Surrogate-model predictions

At the ML-estimated r2SCAN+rVV10 level, I4/mmm ZrH₂(101)/P4/nmm SrHBr(001) (remark: this method failed a lab check: work of separation) shows a work of separation W_sep of 0.27 J/m2.

According to ML-estimated r2SCAN+rVV10, Cmmm BiTi₈O₇(010)/I4₁/amd MoB(001) has a work of separation W_sep of 2.89 J/m2.

At the ML-estimated r2SCAN+rVV10 level, Fm-3m Au(111)/Fm-3m Th(100) shows a work of separation W_sep of 3.15 J/m2.

At the ML-estimated r2SCAN+rVV10 level, W-ended WC(0001) covered by Al₃Sc(111) (remark: this method has passed no lab check, and failed one on pairs that react) shows a work of separation W_sep of 4.02 J/m2.

According to ML-estimated r2SCAN+rVV10, TaN-ended ε-TaN-type TaN(0001) covered by Re(0001) (remark: this method has passed no lab check, and failed one on pairs that react) has a work of separation W_sep of 3.42 J/m2.

According to ML-estimated r2SCAN+rVV10, I4/mcm W₂B(001)/P4/nmm CaHBr(001) (remark: this method failed a lab check: work of separation) has a work of separation W_sep of 0.4 J/m2.

According to ML-estimated r2SCAN+rVV10, P6₃/mmc Ti₂AlN(0001)/P6₃mc ZnS(0001)A [4H polytype] (remark: this method failed a lab check: work of separation) has a work of separation W_sep of 2.24 J/m2.

According to ML-estimated r2SCAN+rVV10, R32 Ni3S2(10-11) on I4/mcm Ta2B(001) has a work of separation W_sep of 3.87 J/m2.

According to ML-estimated r2SCAN+rVV10, P4/mmm MnIr(110) on P-3m1 HfTe2(0001) has a work of separation W_sep of 1.35 J/m2.

At the ML-estimated r2SCAN+rVV10 level, Ag(001) on LiCl(110) (rock salt structure) (remark: this method failed a lab check: a work of adhesion's change between two substrates) shows a work of separation W_sep of 0.46 J/m2.

According to ML-estimated r2SCAN+rVV10, Pm-3m TmAu(100)/P6₃/mmc Pt₂B(0001) has a work of separation W_sep of 4.19 J/m2.

At the ML-estimated r2SCAN+rVV10 level, Cmcm Gd3NbO7(111) on Pnnm FeAs2(010) shows a work of separation W_sep of 0.82 J/m2.